Estimates, from a fitted model

# ML-estimated linear thermal expansion coefficient [10⁻⁶/K]; ML-estimated formation enthalpy [eV/atom]
Ho6Zr7Te3O29: 8.3, -3.3
yttrium rhodium oxide (YRh2O): 10.2, -1.5
RbHf2HBr2F20: 31.5, -2.3
Ca2O7W2: 10.2, -2.7
Sr9Ca2Tl3AgS16: 14.9, -1.8
Sr0.99Ba0.01Al2Si2O8: 6.1, -3.4
gadolinium lutetium oxide (GdLuO3): 8.9, -3.8
Zr2BiS [P63/mmc]: 10.7, -1.2
calcium cerium cobalt silicide (Ca2Ce3Co6Si7): 11.0, -0.69
Nb1.56Mn1.44 intermetallic: 8.5, -0.15
barium europium oxide (Ba0.04Eu0.96O): 15.5, -3.1
CaCoB2O5: 11.2, -2.6
magnesium titanium zinc oxide (MgTiZnO4): 9.6, -2.9
Cr3S0.75Pt0.25: 12.5, -0.32
Ba4YB3O10: 11.5, -3.2
AlN0.85O0.15: 4.0, -1.8
yttrium calcium gallium oxide (Y2.97Ca0.03GaO6): 10.3, -3.5
CoSnTeH6: 21.0, 0.04
orthorhombic As2Sc2Si3 [Cmcm]: 10.9, -0.74
barium niobium aluminum oxide (Ba2NbAlO6): 8.8, -3.3
hafnium bromide (HfBr4): 28.6, -1.6
strontium chromium arsenide (Sr3CrAs3): 15.6, -1.0
RbCr(GeO3)2: 9.0, -2.1
calcium cobalt oxide (Ca3CoO4): 13.5, -2.8
Zn2CO4: 10.4, -1.7
V2CS: 9.4, -0.78
yttrium magnesium nitride (Y5MgN2): 10.5, -1.0
MgAs2O6: 8.0, -1.9
sodium magnesium oxide (Na2Mg2O3): 16.3, -2.4
Ti3Si2C3: 8.9, -0.66
Hg2Au intermetallic: 24.7, -0.06
tetragonal Si26Ru15 [I-42d]: 7.6, -0.52